Estimates, from a fitted model

Columns: ML-estimated fundamental band gap [electronvolts]; ML-estimated volume per atom [Å³/atom]
Co0.15Ba2.85SiO 0.59 30
Ca3MgSe4 3.78 25
Ba2LaGaS4.98Se0.02 3.17 26
AgScCaS3 2.33 20
Ag0.2Zn0.8OP0.06 2.90 12.5
Sr3In4As6H8O22 3.94 13.0
PtHfO4 2.28 11.4
Mo2InCsO8 4.06 19.4
Ca2LaGd2H11Pd 1.61 12.1
Cu0.85Cd0.15SbSeO 1.30 18.8
Co0.55Ni0.45TiO3 2.25 10.3
Cr0.9Fe0.1GeTe3 0.39 27
orthorhombic KP5O8 (Pbca, No. 61) 5.73 15.5
SnRb2SiO4 3.80 18.6
K2Gd4Ag4S9 2.24 23
K1.6Rb0.4Cd3Te4 2.12 35
CsTmSiAg2Se5 2.14 27
Be0.95Cu0.05F2 5.74 11.2
MgCaBaSb2 0.91 33
Na4KPS4I2 3.30 28
Cu2CdSO6 2.85 12.2
Ba3Er2As4S16 2.47 25
Ca0.97Sr0.03Zn2P2 1.75 19.5
RbCe0.95La0.05S2 2.52 30
NaYTe2 2.29 31
Te2Zn 1.11 28
Si4P4Ir0.05Ru0.95 1.87 16.6
Si0.6Ge0.4O2 7.09 12.7
AgSbP2Se6 1.67 25
Fe4.8Sc0.2Cu6O12 1.26 11.0
Sr0.999La0.001SnO3 4.23 13.1
Hg3K2Se4 1.86 29